intermetallic La2Cu2Al (Immm) / ML-DFT-r2SCAN / Fermi-surface rms average of v_F: 3.79 ×10⁵ m/s
intermetallic Zr2Zn2Sn (I41/amd) / ML-DFT-r2SCAN / Fermi-surface rms average of v_F: 3.32 ×10⁵ m/s
intermetallic Sr2Co17 (R-3) / ML-DFT-r2SCAN / Fermi-surface rms average of v_F: 2.67 ×10⁵ m/s
yttrium nickel copper silicide Y2Ni3CuSi4 (Fmm2) / ML-DFT-r2SCAN / Fermi-surface rms average of v_F: 5.71 ×10⁵ m/s
intermetallic Mn2Pd (Pmma) / ML-DFT-r2SCAN / Fermi-surface rms average of v_F: 3.40 ×10⁵ m/s
Ta3Ti2B4Ir4 (P1) / ML-DFT-r2SCAN / Fermi-surface rms average of v_F: 3.14 ×10⁵ m/s
Hf2Cu12AgSbAu2 (R-3m) / ML-DFT-r2SCAN / Fermi-surface rms average of v_F: 4.10 ×10⁵ m/s
tantalum iron germanide Ta2FeGe6 (Immm) / ML-DFT-r2SCAN / Fermi-surface rms average of v_F: 4.17 ×10⁵ m/s
intermetallic WAg4Zn5 (P4/mmm) / ML-DFT-r2SCAN / Fermi-surface rms average of v_F: 9.5 ×10⁵ m/s
RuPtSn6 (C2/m) / ML-r²SCAN+rVV10 / Fermi-surface rms average of v_F: 4.72 ×10⁵ m/s
intermetallic Ta3V2In10Co2 (P4/mmm) / ML-DFT-r2SCAN / Fermi-surface rms average of v_F: 3.19 ×10⁵ m/s
La6Ag7SnGeRh (C2/m) / ML-r²SCAN+rVV10 / Fermi-surface rms average of v_F: 3.09 ×10⁵ m/s
Cu4ZnMg (F-43m) / ML-DFT-r2SCAN / Fermi-surface rms average of v_F: 8.9 ×10⁵ m/s
TaHfCAs (P63mc) / ML-DFT-r2SCAN / Fermi-surface rms average of v_F: 5.58 ×10⁵ m/s
barium titanium phosphide BaTi4P2 (R-3m) / ML-DFT-r2SCAN / Fermi-surface rms average of v_F: 2.67 ×10⁵ m/s
calcium nickel copper arsenide CaNiCuAs2 (I-4m2) / ML-DFT-r2SCAN / Fermi-surface rms average of v_F: 6.27 ×10⁵ m/s